Estimates for ideal, clean interfaces

1. I-4 Ti3Ge(101) on P-6m2 WC(11-20): ML-predicted r2SCAN+rVV10 work of separation (WoS) 4.9 J m-2
2. CuPd(110) on HfN(001) (rock salt structure): ML-predicted r2SCAN+rVV10 (remark: this method has passed no lab check, and failed one on pairs that react) interfacial cleavage energy 3.4 J m-2
3. Fd-3m Bi2Ir2O7(110) on R-3c NdAlO3(11-20): ML-predicted r2SCAN+rVV10 (remark: this method failed a lab check: work of separation) work of separation (WoS) 1.8 J m-2
4. LiRhO$_{2}$(0001)/HgI$_{2}$(001) junction: ML-predicted r2SCAN+rVV10 work of separation (WoS) 0.4 J m-2
5. HfRu(110)/BiI$_{3}$(01-12) junction: ML-predicted r2SCAN+rVV10 (remark: this method failed a lab check: work of separation) work of separation (WoS) 1.9 J m-2
6. CoSi$_{2}$(110)/MgS(100) junction: ML-predicted r2SCAN+rVV10 (remark: this method failed a lab check: work of separation) work of separation (WoS) 0.7 J m-2
7. HfS$_{3}$(001)/monoclinic BiVO$_{4}$(010) junction: ML-predicted r2SCAN+rVV10 work of separation (WoS) 0.3 J m-2
8. YNi$_{2}$(110)/CuAu$_{3}$(110) junction: ML-predicted r2SCAN+rVV10 work of separation (WoS) 3.6 J m-2
9. δ-NbN(100)/cubic La(111) junction: ML-predicted r2SCAN+rVV10 work of separation (WoS) 2.4 J m-2
10. Fm-3m Ir(111) on Pnma LaGaO3(110): ML-predicted r2SCAN+rVV10 (remark: this method failed a lab check: work of separation) work of separation (WoS) 1.5 J m-2
11. Ta$_{2}$Ni(101)/TiSi(001) junction: ML-predicted r2SCAN+rVV10 work of separation (WoS) 3.8 J m-2
12. Na(110) on CaSnO$_{3}$(001): ML-predicted r2SCAN+rVV10 (remark: this method failed a lab check: a work of adhesion's change between two substrates) interfacial cleavage energy 1.3 J m-2
13. hexagonal C(0001)/PdHg(111) junction: ML-predicted r2SCAN+rVV10 work of separation (WoS) 0.5 J m-2
14. TiAl(101) on OsB2(110) (ruthenium diboride structure): ML-predicted r2SCAN+rVV10 (remark: this method has passed no lab check, and failed one on pairs that react) interfacial cleavage energy 4.3 J m-2
15. NbB(111)/BaHCl(001) junction: ML-predicted r2SCAN+rVV10 (remark: this method failed a lab check: work of separation) work of separation (WoS) 0.7 J m-2
16. V(110) on GeO2(101) (rutile structure): ML-predicted r2SCAN+rVV10 (remark: this method failed a lab check: a work of adhesion's change between two substrates) interfacial cleavage energy 5.2 J m-2
17. HfSi(110)/Ca$_{3}$BN$_{3}$(110) junction: ML-predicted r2SCAN+rVV10 (remark: this method failed a lab check: work of separation) work of separation (WoS) 1.9 J m-2
18. TiB$_{2}$(0001)/Mo$_{2}$C(101) junction: ML-predicted r2SCAN+rVV10 work of separation (WoS) 5.2 J m-2
19. Cr(110) on HfO2(210) (polar orthorhombic hafnia structure): ML-predicted r2SCAN+rVV10 (remark: this method failed a lab check: a work of adhesion's change between two substrates) interfacial cleavage energy 1.7 J m-2
20. BaAg$_{2}$(112)/TiW(100) [bcc (100)] junction: ML-predicted r2SCAN+rVV10 work of separation (WoS) 2 J m-2
21. Ce(001) on VB(101): ML-predicted r2SCAN+rVV10 (remark: this method has passed no lab check, and failed one on pairs that react) interfacial cleavage energy 3.5 J m-2
22. BeTe(111)A/NaYS$_{2}$(0001) junction: ML-predicted r2SCAN+rVV10 work of separation (WoS) 0.7 J m-2
23. Ni$_{3}$Ge(100)/BeS(110) junction: ML-predicted r2SCAN+rVV10 (remark: this method failed a lab check: work of separation) work of separation (WoS) 2.2 J m-2
24. P4/mbm Hf3Ge2(100) on Ibam V6Si5(010): ML-predicted r2SCAN+rVV10 work of separation (WoS) 3.6 J m-2
25. BaCO$_{3}$(001)/RuAs$_{2}$(010) junction: ML-predicted r2SCAN+rVV10 work of separation (WoS) 0.3 J m-2
26. Zr$_{5}$Te$_{6}$(10-11)/ZnAl$_{2}$Te$_{4}$(100) junction: ML-predicted r2SCAN+rVV10 (remark: this method failed a lab check: work of separation) work of separation (WoS) 0.6 J m-2
27. ZrN(100)/ZnSb$_{2}$O$_{6}$(100) junction: ML-predicted r2SCAN+rVV10 (remark: this method failed a lab check: work of separation) work of separation (WoS) 3.1 J m-2
28. Na(110)/Ag$_{2}$BaSnS$_{4}$(010) junction: ML-predicted r2SCAN+rVV10 (remark: this method failed a lab check: work of separation) work of separation (WoS) 1.1 J m-2
29. CrB(021)/YPO$_{4}$(110) junction: ML-predicted r2SCAN+rVV10 (remark: this method failed a lab check: work of separation) work of separation (WoS) 1.5 J m-2
30. Ca$_{4}$Sb$_{2}$O(001)/CdTe(110) junction: ML-predicted r2SCAN+rVV10 work of separation (WoS) 0.4 J m-2
31. Na$_{2}$S(110)/Sb$_{2}$Se$_{3}$(100) junction: ML-predicted r2SCAN+rVV10 work of separation (WoS) 0.3 J m-2
32. NbP(001)/SrO(100) junction: ML-predicted r2SCAN+rVV10 (remark: this method failed a lab check: work of separation) work of separation (WoS) 1.1 J m-2